## tetragonal Y₃NiPd₃Au [#123]
ML-r²SCAN results
DOS at the Fermi level (SOC included): 0.495 per eV per atom

## tetragonal ZnO [#136], missing Zn atom, in the growth that favours it most
ML-r2SCAN with HSE06 band edges results
remark: further charges may be stable
formation energy (charge +2, Fermi level at VBM): 4.04 eV

## triclinic VI₂·2H₂O [#2], at 300 K
ML-r2SCAN+U results
median velocity of the phonons responsible for heat conduction: 1.78 km/s

## tetragonal ordered Mg₀.₇₅Hg₀.₂₅Te [#121], neutral missing Te atom
ML-r²SCAN results
net moment change per monovacancy (ΔM_vac): 0.001 μ_B

## SnNpCuSe3 [Cmcm]
ML-r2SCAN+rVV10 results
mean-field transition temperature T_MF: 88 K

## rhombohedral ScFeCo₂ [#166]
ML-r²SCAN results
ρ_0λ product: 16.4 ×10⁻¹⁶ Ω m²

## hexagonal V₇Ge₄ [#194]
ML-r²SCAN results
theoretical density: 6.95 g/cm3

## tetragonal YIrGe [#109]
ML-r²SCAN results
absorption cross section per unit volume of a small sphere in water from 400 to 700 nm: 16.6 μm²/μm³

## RhNb4S8 [P63/mmc]
ML-r²SCAN results
ħω_p (intraband, unscreened): 1.78 eV

## K2SnB3F13 [P21]
ML-r²SCAN results
r²SCAN bandgap excluding SOC: 6.05 eV

## hexagonal InMnF₃ [#194]
ML-r2SCAN+U and HSE06 results
ionic dielectric constant: 20.6

## trigonal Ca₃ReZn₂ [#164]
ML-r²SCAN results
net spin moment: 0.001 Bohr magnetons per atom